Formula  Symmetry  Case  Method  Remark  E<sub>f</sub>(q = -1, E<sub>F</sub> = E<sub>VBM</sub>) [eV]
silver orthothiophosphate  Pmn2<sub>1</sub>  H interstitial, growth conditions most conducive to defect formation  ML-r2SCAN with HSE06 band edges  further charges may be stable  3.06
arsenopyrite iron arsenide sulfide  -  P substituting for S, growth conditions most conducive to defect formation  ML-r2SCAN with HSE06 band edges  further charges may be stable  1.12